A fitted model's guesses:

[ML-HSE06+SOC] AlP0.25Sb0.75/GaSb on InAs(110) (remark: this method failed a lab check): Ev(AlP₀.₂₅Sb₀.₇₅) - Ev(GaSb) = -0.59 eV